Estimated by a model fitted to DFT

1. Si, substitutional palladium paired with substitutional tin (PdSi–SnSi): surrogate hybrid DFT (HSE06) (remark: shallow levels aren't counted) (+/2+) thermodynamic transition level above the valence band edge 0.05 eV
2. theta-Al2O3 in C2/m, As on O's site next to Ca on Al's site: ML-hybrid DFT (HSE06) (remark: shallow levels aren't counted) (+/2+) thermodynamic transition level above the valence band edge 2.02 eV
3. 4H-SiC in P63mc, vacancy of C next to interstitial Co: surrogate hybrid DFT (HSE06) (remark: shallow levels aren't counted) (0/+) thermodynamic transition level above the valence band edge 1.73 eV
4. ordered Hf<sub>0.5</sub>Zr<sub>0.5</sub>O<sub>2</sub> in Pc, vacant oxygen site paired with interstitial chromium (Va<sub>O</sub>–Cr<sub>i</sub>), ordered arrangement of the alloy atoms: estimated hybrid DFT (HSE06) (remark: shallow levels aren't counted) (4-/2-) thermodynamic transition level above the valence band edge 5.49 eV